Surrogate-model predictions

* Ge, interstitial vanadium diffusion, q=0: surrogate HSE06 migration barrier 0.92 eV